* CaZr0.75Ti0.25O3/LaAl0.5Sc0.5O3 interface, pseudomorphic on SrZr0.5Sn0.5O3(001): an ML model of a dielectric-dependent hybrid + SOC (remark: this method failed a lab check) conduction band offset (LaAl0.5Sc0.5O3 relative to CaZr0.75Ti0.25O3) 1.55 eV
* a-(Te0.54Hf0.46)O2: ML-r2SCAN+rVV10 (remark: a learned potential made the glass) ΔE_f -2.27 eV per atom
* C14H9ClPd2 (P21): ML-r2SCAN+rVV10 bulk modulus B 14.1 GPa
* emplectite BiCuS2, (010) facet, from the bulk band edges: ML-DFT-r2SCAN IP 5.01 eV